# Neural-network predictions for real and hypothetical materials (not simulated directly)

[an ML model of a learned potential] amorphous Ge₂₉As₈Se₆₃: mass per unit volume = 4.07 g cm⁻³
[ML-r2SCAN meta-GGA] amorphous Al59Ti41 oxide (remark: a learned potential made the glass): energy of formation per atom = -3.03 eV atom⁻¹
[ML-r2SCAN+rVV10 with HSE06 band edges] cubic Ca(110)/trigonal CdAs₂O₆(10-10) stack (remark: this method failed a lab check): Schottky barrier Φn = 0.00 eV
[ML-RPBE] Mn₃Pd (0001) surface in P-3m1, #164: E_ads(H) from RPBE = -0.38 eV
[ML-HSE06 hybrid DFT] Cl₇Nb₃O₂Ti (510) surface in C2/c, #15, from the bulk band edges: valence band maximum below the vacuum level = 5.66 eV
[ML-RPBE] Ag₃Ca₄Pd₃TcZr₂ (110) surface in Fm-3m, #225: E_ads(H) from RPBE = -0.71 eV
[ML-r2SCAN+rVV10] B1 KI(100) on top of cubic CsAu(110) (remark: this method failed a lab check): work of separation = 0.32 J/m2
[ML-r2SCAN meta-GGA] Pu2Rh2In in P4/mbm, (221) surface: workfunction = 3.32 eV